Task: estimate the ML-r2SCAN+rVV10 shifted to the HSE06 gap result for TiO2(CO2) (space group P-1).
Answer: static refractive index n(0) 1.90

Task: estimate the ML-r2SCAN+rVV10 shifted to the HSE06 gap result for K2 Ni1 S4 Ta1 (space group Fddd, #70).
Answer: static refractive index n(0) 2.13

Task: estimate the ML-r2SCAN shifted to the HSE06 gap result for ordered K0.8Na1.2Zn3Cl8 (space group P21212, #18).
Answer: static refractive index n(0) 1.70

Q: What does ML-r2SCAN+rVV10 shifted to the HSE06 gap give for BaEuSiS4 (space group P21/m)?
A: The static refractive index n(0) is 2.16.

Task: estimate the ML-r2SCAN shifted to the HSE06 gap result for Co1 S6 Zn5 (space group C2/m, #12).
Answer: static refractive index n(0) 2.48

Q: What does ML-r2SCAN+rVV10 shifted to the HSE06 gap give for H24C5N24O10 (space group P-1, #2)?
A: The static refractive index n(0) is 1.71.

Task: estimate the ML-r2SCAN+rVV10 shifted to the HSE06 gap result for Ag1 F6 P1 Se3 (space group C2/m, #12).
Answer: static refractive index n(0) 1.94

Task: estimate the ML-r2SCAN shifted to the HSE06 gap result for F5 Na1 Pt2 (space group P42/nbc, #133).
Answer: static refractive index n(0) 1.88

Q: What does ML-r2SCAN+U shifted to the HSE06 gap give for Co1 Cs1 O6 Te1 (space group P21/c, #14)?
A: The static refractive index n(0) is 2.08.

Task: estimate the ML-r2SCAN+U shifted to the HSE06 gap result for Fe8TaO4(PO4)7 (space group P1).
Answer: static refractive index n(0) 1.65

Q: What does ML-r2SCAN+rVV10 shifted to the HSE06 gap give for F6 In1 Rh1 (space group Pmmm, #47)?
A: The static refractive index n(0) is 1.62.

Task: estimate the ML-r2SCAN+rVV10 shifted to the HSE06 gap result for C8H8Ru4S (space group P-1, #2).
Answer: static refractive index n(0) 2.63

Task: estimate the ML-r2SCAN+rVV10 shifted to the HSE06 gap result for Al1 Br1 Se1 (space group P21/c, #14).
Answer: static refractive index n(0) 2.04

Task: estimate the ML-r2SCAN+rVV10 shifted to the HSE06 gap result for C14H8Te4S2 (space group P21/c, #14).
Answer: static refractive index n(0) 2.39

Q: What does ML-r2SCAN+U shifted to the HSE06 gap give for Cr3 La2 O8 (space group P-1, #2)?
A: The static refractive index n(0) is 2.23.

Task: estimate the ML-r2SCAN+U shifted to the HSE06 gap result for Ag2 Ba2 O5 (space group Pna21, #33).
Answer: static refractive index n(0) 2.24